Learned estimates of DFT results (not first-principles results).

Within ML-r2SCAN on a learned potential's paths, Srᵢ diffusion in intermetallic SrCaSn (space group P2₁/m, monoclinic) (path: the easiest) is found to have a diffusion barrier of 0.44 eV.
Within ML-r2SCAN on a learned potential's paths, Pu migration by the vacancy mechanism in Y3Pu5In2O25 (space group C2/c) (charge: 2, path: the easiest) is found to have a diffusion barrier of 2.86 eV.